The (110) surface of CaCu2O4 in I41/a was studied in ML-r2SCAN, where its average surface stress (fxx + fyy)/2 (positive in tension) equals 1.38 N/m.
Within ML-r²SCAN+U, a neutral As vacancy in Pt5O4(AsO4)2 in C2 (As-rich) is found to have a change in total magnetization of 1.12 Bohr magnetons.
Within ML-PBEsol, CaZn2Ni15Ag21 in P42/mmc is found to have an absolute spin polarisation at the Fermi level of 22.0 %.
CdPO2Cl in P21/m was studied in ML-r²SCAN with spin–orbit coupling, where its spin splitting of the conduction band equals 0.0 meV.
tetragonal Pd4Se(100) on top of monoclinic As2Te3(100) was studied in ML-r²SCAN+rVV10 with HSE06 band edges (remark: this method failed a lab check), where its p-type Schottky barrier height equals 0.34 eV.
Within ML-r²SCAN+rVV10, Al3AsSe3 in P3m1 is found to have a Young's modulus of 68 GPa.
Within ML-r²SCAN shifted to the HSE06 gap, SrMn(CO3)2 in R-3c is found to have an optical constant n at 589 nm of 1.68.
PtAg2F6 in P21/c was studied in ML-r²SCAN+rVV10, where its cohesive energy with SOC equals 3.35 eV per atom.
LaSc in P4/nmm was studied in ML-r2SCAN, where its resistivity–mean free path product along the best axis equals 12.7 ×10⁻¹⁶ Ω m².
Within ML-r2SCAN, ordered Ba0.25Sr0.25Ca0.5SnO3 in P3 is found to have a vib. free energy (50 K) of 59.3 meV atom⁻¹.
Ba2Cr2N5 in C2/m was studied in ML-r2SCAN, where its lower limit of lattice thermal conductivity equals 0.97 W m⁻¹ K⁻¹.
Within ML-r2SCAN, CaTiIr2Ge in C2/m is found to have a resistivity–mean free path product along the worst axis of 33.4 ×10⁻¹⁶ Ω m².
Al2B in Pnma was studied in ML-r2SCAN, where its bulk modulus −V(∂P/∂V) equals 123 GPa.
Within ML-r²SCAN+U+rVV10, Mn5GeO12 in C2/m is found to have a Debye sound velocity vD of 3.86 km/s.
SrLaON in R3m (at 300 K) was studied in ML-r2SCAN, where its median group velocity vg of the heat carriers equals 2.70 km/s.
Ba2NAt in R-3m was studied in ML-r²SCAN with spin–orbit coupling, where its spin splitting of the valence band equals 0.00 meV.